Estimates, from a fitted model

# ML-estimated fundamental gap [eV]; ML-estimated modulus of compression [GPa]
Mg0.23Mn0.77GeN2 is 2.77, 161
CdBi2IrO6 is 0.59, 116
NaTb(ClO3)4 is 6.91, 25.6
NaGdSeO4 is 4.92, 53
Pb0.68Sn1.32P2S6 is 2.24, 27.1
ReSeO is 1.02, 146
BiGaTe3 is 0.43, 30.4
BSe2 is 1.98, 13.6
monoclinic Ta2SrS6 (C2/m, No. 12) is 1.31, 41.8
AgAl5S8 is 3.33, 52
Cs6ZnTe4S9 is 2.18, 15.9
MgTi0.25Si0.75O3 is 4.06, 143
Ba0.2Zn0.8O is 3.42, 112
La0.19Y0.81H0.2O1.4 is 4.83, 129
BaCdGeS4 is 3.31, 35.1
K2RbVBr6 is 2.10, 13.9
BaAg2SiSe4 is 1.79, 42.3
Ba3V3BrO10 is 2.88, 51
hexagonal Ag2Al2Bi2Br8S3 (P-62c, No. 190) is 2.01, 19.6
In14.78Bi11.22S38 is 1.40, 41.7
CaFe0.99Cr0.01SeO is 1.80, 65
ErAgO2 is 3.57, 122
Gd4Ti0.08Ge0.92I6 is 0.67, 25.4
Sr2La2CoSe2O12 is 2.97, 104
RbSc0.2Sb0.8S2 is 1.90, 21.3
Cu0.75Ni0.25I2 is 1.10, 20.8
Cs0.01Rb0.99TiI3 is 1.71, 14.0
MgGeP2 is 2.08, 71
C4SeN2 is 3.20, 10.5
La1.51Y0.49Hf2O7 is 5.15, 175
KIn6FeS11 is 1.57, 47.9
In0.02TePb0.98 is 0.33, 40.5